{"compound": "cubic Zn7CuSb8Pt8", "space_group": "F-43m", "method": "ML-r²SCAN", "plasma energy ħω_p [eV]": 5.17}
{"compound": "tetragonal Ca2Zn5Si3", "space_group": "P-4m2", "method": "ML-r²SCAN", "plasma energy ħω_p [eV]": 4.32}